# Learned estimates of DFT results for materials that may not exist (not first-principles results)

## triclinic Au1 C2 Zr3 (P1)
ML-DFT-r2SCAN results
remark: without LO-TO splitting
highest-frequency Γ mode without LO–TO splitting: 607 cm⁻¹